crystal; space group; case; method; remark; result
AlP/In0.125Ga0.875As0.75P0.25 interface (substrate: GaAs(110)); -; -; ML-HSE06 with spin–orbit coupling; this method failed a lab check; conduction band offset Ec(In0.125Ga0.875As0.75P0.25) − Ec(AlP) 0.2 eV
Ni(001)/CaWO4(001) interface; -; -; ML-r2SCAN+rVV10 with HSE06 band edges; -; electron injection barrier 1.4 eV
YAu/InP(110) Schottky junction; -; -; ML-r2SCAN; -; specific interfacial energy -0.7 J m-2
CaCd electrode on a-HfO2; -; -; ML-r2SCAN; "a learned potential made the glass; this method failed a lab check"; effective work function (EWF) 3.3 eV
Fm-3m SrSe(100) on I-4 ZnAl2Se4(100); -; -; ML-r2SCAN+rVV10 with HSE06 band edges; -; valence band offset Ev(SrSe) − Ev(ZnAl2Se4) 2.4 eV
HgIn2Se4; I-4; -; ML-r2SCAN; -; electronic contribution to the dielectric constant 7.7
silver monohydride; P63mc, No. 186; -; ML-r2SCAN; -; εs 13
Co2HfGe; Fm-3m, No. 225; -; ML-r2SCAN; -; bulk modulus B0 191 GPa
monolayer ZrS3 on Sn(101); -; -; ML-r2SCAN+rVV10; -; unrelaxed work of separation W_sep 0.3 J m-2
HfIrCu4; F-43m, No. 216; -; ML-r2SCAN; -; modulus of elasticity in shear 78 GPa
amorphous Si16As14Ge18Te52; -; -; ML-r2SCAN+rVV10; a learned potential made the glass; E 22 GPa
monolayer BiOBr on graphite; -; -; ML-r2SCAN+rVV10 with HSE06 band edges; this method failed a lab check; electron injection barrier -0.2 eV
Zr3Fe2Ge; P4/mmm, No. 123; -; ML-r2SCAN; -; predicted band gap 0.0 eV
amorphous Al91B9 oxide; -; -; ML-r2SCAN+rVV10; a learned potential made the glass; gravimetric density 3.1 g cm⁻³
FeNb3(TaO4)6; R3, No. 146; -; ML-r2SCAN; -; CBM effective mass 8 m₀
CdPdTeO6; P-31c, No. 163; -; ML-HSE06; -; predicted band gap 3.2 eV
amorphous Al59Na41 oxynitride with 26% N; -; -; ML-r2SCAN; a learned potential made the glass; total dielectric constant (electronic + ionic) 8
Hf4Sc2In3; C2/m, No. 12; -; ML-r2SCAN; -; ΔEf -0.2 eV atom⁻¹
Sc8SiTe3Se4; R-3m; -; ML-r2SCAN; -; ΔEf -1.5 eV atom⁻¹
Co2Be2B; P-3m1, No. 164; -; ML-r2SCAN; -; αV/3 at 300 K 9 ×10⁻⁶ K⁻¹
NbS2Br2; C2/m, No. 12; vanadium-for-Nb substitution; an ML model of the study of a defect (r2SCAN+rVV10, against HSE06's band edges); further charges may be stable; defect formation energy (DFE) with EF at the center of the band gap, under defect-favoring growth conditions 0.4 eV
BaBON; P21/c, No. 14; (001)-oriented surface, from the bulk band edges; ML-r2SCAN; -; ionisation energy 4.2 eV
In0.625Al0.375As0.625Sb0.375/Cd0.375Mg0.625S0.3125Se0.6875 interface (substrate: GaAs0.1875Sb0.8125(001)); -; -; ML-HSE06 with spin–orbit coupling; this method failed a lab check; valence band offset Ev(In0.625Al0.375As0.625Sb0.375) − Ev(Cd0.375Mg0.625S0.3125Se0.6875) 1.7 eV
orthorhombic Ir2Si(010) deposited on wurtz-stannite Cu2CdSiS4(010); -; -; ML-r2SCAN+rVV10; this method failed a lab check; work of interfacial separation 1.3 J m-2